Properties predicted by machine learning for possibly hypothetical materials (not first-principles results)

ML-r2SCAN+rVV10 shifted to the HSE06 gap predicts that monoclinic C8H6BrSmS2 (P2_1, #4) has a n(589 nm) of 2.10.